Properties predicted by machine learning for materials that may not exist (not calculations)

[ML-HSE06] Na2MnSe2 (sodium manganese selenide) (Pm-3m, no. 221): predicted band gap = 2.88 eV
[ML-HSE06] Si3UF2Cl6 (C2/m, no. 12): predicted band gap = 1.97 eV
[ML-GW (G0W0@r²SCAN)] Mo4O11 (molybdenum oxide) (Pc, no. 7): predicted band gap = 0.79 eV
[ML-DD-r²SCANH with spin-orbit coupling] Zn2Mg6Si3GeAs16 (P312, no. 149): predicted band gap = 1.31 eV
[ML-HSE06] La3Tc2O9 (P-1): predicted band gap = 1.41 eV
[ML-HSE06] AlNd2CaBO7 (P21/m, no. 11) (remark: 4f levels left out): predicted band gap = 5.42 eV
[ML-HSE06] Mn2Br3F (C2/m, no. 12): predicted band gap = 4.31 eV
[ML-HSE06] Ca12AuTa7B32 (calcium gold tantalum boride) (P1, no. 1): predicted band gap = 0.00 eV